Estimates from a network trained on simulations for real and hypothetical materials (not simulated directly).

ML-r2SCAN shifted to the HSE06 gap predicts that AcZnReO$_6$ (P312) has an index of refraction at 589 nm for light polarized perpendicular to the c-axis of 2.37.

ML-DFT-r2SCAN predicts that HfPd$_6$Cu (P4/mmm) has a density of states at the Fermi level of 0.72 per eV per atom.